Neural-network predictions for known or invented materials (not first-principles results)

Within ML-r²SCAN+rVV10, Pm-3m PdCu3(100) on Pm-3m SrTiO3(100) (remark: this method failed a lab check) is found to have a work of separation of 1.56 J m-2.

Within ML-r²SCAN with HSE06 band edges, interstitial Pm in hexagonal AlO3Pm (space group P63/mmc) (growth conditions giving the lowest defect formation energy) (remark: further charges may be stable) is found to have a midgap formation energy of 5.05 eV.

Within ML-r²SCAN+rVV10 with HSE06 band edges, monolayer MoS2 on a NbS2 electrode (remark: this method failed a lab check) is found to have an electron Schottky barrier of 1.74 eV.

Within ML-r²SCAN0, RbHgScF6 (space group P312) (remark: without LO-TO splitting) is found to have a highest phonon wavenumber at q = 0 (without LO–TO splitting) of 516 cm^-1.

tetragonal O4SnTi (space group I41/amd) was studied in ML-r2SCAN meta-GGA, where its electronic contribution to the dielectric constant equals 4.66.

Within ML-r2SCAN meta-GGA, a-Fe70Sn18Hf12 (remark: a learned potential made the glass; the modulus is about 15% above a fully relaxed glass's) is found to have a modulus of elasticity of 109 GPa.

melt-quenched amorphous (In2O3)0.557(BaO)0.361(Ga2O3)0.082 was studied in ML-r2SCAN meta-GGA (remark: a learned potential made the glass), where its ε(0) equals 14.9.

rhombohedral As33Au12FeGe3 (space group R3m) was studied in ML-r2SCAN meta-GGA, where its plasma energy ħω_p equals 1.43 eV.

DyClF2 (space group P21/m) was studied in an ML model of an optimally tuned hybrid with spin-orbit coupling (remark: 4f levels left out), where its predicted bandgap equals 8.68 eV.

the InGaAs (81.25% In)/In0.1875Al0.5625Ga0.25As0.4375Sb0.5625 interface, (001) orientation, at the in-plane lattice constant of GaSb was studied in ML-HSE06 + SOC (remark: this method failed a lab check), where its conduction band offset E_c(second layer) − E_c(first layer) equals 1.01 eV.

Within ML-r2SCAN meta-GGA, the (1-12) surface of Mg(OH)2·H2O (space group P1) is found to have a surface energy σ of 0.46 J m-2.

Within ML-r2SCAN meta-GGA, Co6RhAl5 (space group Cmmm) is found to have an E_form of -0.49 eV/atom.

Zr2N (space group I4/m) was studied in ML-r2SCAN meta-GGA, where its elastic shear modulus equals 84 GPa.

Within ML-r2SCAN meta-GGA, ZrO2 covered by Y3Re (remark: a learned potential made the glass; this method failed a lab check) is found to have an effective work function of the metal on the dielectric of 3.55 eV.

Within ML-HSE06 on a learned potential's paths, interstitial Mg diffusion in orthorhombic MgO5Zr2 (space group Cmcm) (ion charge: 2, path: the easiest) is found to have an E_m of 1.30 eV.

Within ML-r²SCAN+rVV10, melt-quenched amorphous Y0.36Hf0.24Zr0.23Si0.17O1.585N0.157 (remark: a learned potential made the glass) is found to have a density (d) of 5.92 g/cm3.

Within ML-r2SCAN meta-GGA, rhombohedral Ba2MoO8Te (space group R3m) (at T = 300 K) is found to have a lattice thermal conductivity without isotope scattering of 1.57 W m-1 K-1.

monoclinic Ce3Cl18CoNa3Tc (space group C2/c) was studied in ML-r²SCAN+U, where its predicted bandgap equals 0.98 eV.

Within ML-r²SCAN+rVV10, tetragonal Bi4Te5 (space group P4/mmm) is found to have a predicted bandgap of 0.00 eV.

monoclinic Cu2F9PdRb3 (space group C2) was studied in ML-r²SCAN+U and HSE06, where its static dielectric constant ε_0 equals 7.1.

tetragonal GeIr2Zn (space group P4/mmm) was studied in ML-r2SCAN meta-GGA, where its elastic shear modulus equals 68 GPa.

Within ML-r²SCAN+rVV10, the HfO2(001) [P42/nmc]/LiH(100) [Fm-3m] interface (remark: this method failed a lab check) is found to have a work of separation of 0.88 J m-2.

HfO2 covered by Fe3Hf was studied in ML-r2SCAN meta-GGA (remark: a learned potential made the glass; this method failed a lab check), where its effective work function of the metal on the dielectric equals 3.77 eV.

Within ML-HSE06 hybrid DFT, monoclinic Be4Mg2S5Se (space group Cm) is found to have a predicted bandgap of 4.19 eV.